Machine-learning estimates, not calculations

ML-predicted r2SCAN+rVV10 gives fcc Pd(110) on top of cubic Mo3Si(110) a work of separation of 5.45 J/m². ML-predicted r2SCAN+rVV10 predicts that cubic Nb3Pt(110) on top of AlB2-type ThNi2(10-11) has a work of separation of 3.79 J/m². ML-predicted r2SCAN+rVV10 gives orthorhombic YSi(010) on top of rhombohedral InGaZnO4(11-20) (remark: this method failed a lab check: work of separation) a work of separation of 2.66 J/m². ML-predicted r2SCAN+rVV10 predicts that monoclinic ZrSe3(001) on top of rhombohedral Bi2Te3(0001) has a work of separation of 0.28 J/m². ML-predicted r2SCAN+rVV10 gives cubic LaPb3(100) on top of fcc Al(111) a work of separation of 1.55 J/m². ML-predicted r2SCAN+rVV10 predicts that η′-Cu6Sn5(001) on top of α-MoGe2(101) has a work of separation of 2.37 J/m². ML-predicted r2SCAN+rVV10 predicts that bcc Ta(100) on top of tetragonal GeO2(100) (remark: this method failed a lab check: work of separation) has a work of separation of 3.81 J/m². ML-predicted r2SCAN+rVV10 gives fluorite-type PtIn2(111) on top of tetragonal Cr5B3(001) a work of separation of 3.07 J/m².